Si3Zr on amorphous ZrO2 with 2 O/nm² between them by ML-r2SCAN meta-GGA (remark: a learned potential made the glass; this method failed a lab check) => eWF 3.81 eV
1L-HfS2 in contact with ZrSiS by ML-r2SCAN+rVV10 with HSE06 band edges (remark: this method failed a lab check) => E_c − E_F at the interface 0.27 eV